K1 O4 Pb1 V1 (#15) was studied in ML-r2SCAN+U (remark: without LO-TO splitting), where its highest-frequency Γ mode without LO–TO splitting equals 891 1/cm.
ordered Ba₀.₅Ca₀.₅Hf₀.₅Zr₀.₅O₃ (#1) was studied in ML-r2SCAN (remark: without LO-TO splitting), where its highest-frequency Γ mode without LO–TO splitting equals 807 1/cm.
Within ML-r2SCAN+U, F8 Li1 Ni2 Zn1 (#12) (remark: without LO-TO splitting) is found to have a highest-frequency Γ mode without LO–TO splitting of 553 1/cm.
Mg1 N4 Ta2 (#63) was studied in ML-HSE06 (remark: without LO-TO splitting), where its highest-frequency Γ mode without LO–TO splitting equals 882 1/cm.